Estimates, from a fitted model

Columns: ML-estimated Debye characteristic temperature [K]; ML-estimated Young's modulus [GPa]; ML-estimated formation enthalpy [eV/atom]
Ce0.3Ho0.7: 150 47.0 -0.05
Re0.92W0.08: 390 445 -0.01
Nb6.44Sc0.56B6C3: 740 459 -0.76
Cu2DyZr2: 240 78 -0.19
Sr3ZnSb2S9: 250 48.8 -1.21
NdBTe: 260 98 -1.08
Co2Mn(PO5)2: 510 133 -1.97
SrPPd: 280 96 -1.08
PbBr1.9Cl0.1: 110 20.9 -0.98
B2Co2ErO: 480 258 -1.18
Hf3Zn2Sn2N8: 430 247 -0.90
As3S: 210 33.2 -0.09
CaMg(GeO3)2: 520 154 -2.60
Rh1.08Ge0.97Si0.03: 340 178 -0.58
O4InSr2: 380 122 -2.57
CeAs12Ni4: 350 160 -0.40
CeAl8Mn4: 460 171 -0.34
YNi13: 430 207 -0.15
Ba0.9Eu0.1 (Im-3m): 110 13.7 -0.05
NaAl5Se8: 230 41.2 -1.15
K2Mg8Co3Au: 270 49.0 -0.09
Bi1.06PdPb0.94: 150 58 -0.22
YCuSe2: 230 70 -1.41
CsRu2As2 (I4/mmm, No. 139): 220 68 -0.47
DyOs2: 270 209 -0.28
YbGe2Ir3 (P6/mmm, No. 191): 280 218 -0.62
B2Ir: 420 287 -0.17
YbCeGa4: 270 105 -0.67
K3La6NdO12 (R32): 330 106 -3.29
Sr2YWO6: 430 166 -3.10
LuNb6Si6: 520 287 -0.69
CeS3: 280 73 -1.63